Machine-learning estimates, not calculations

## orthorhombic BiTi₈O₇ (010) grown on rhombohedral antimony (0001)
ML-r2SCAN+rVV10 results
work of separation: 0.6 J/m²

## cubic sodium selenide (111) grown on rhombohedral zinc metagermanate (0001)
ML-r2SCAN+rVV10 results
work of separation: 1.5 J/m²